Estimates from a network trained on simulations for known or invented materials:

ML-r2SCAN+rVV10 run on bilayer PbSb2S4 (remark: this method failed a lab check) finished: work of adhesion = 0.290 J m⁻²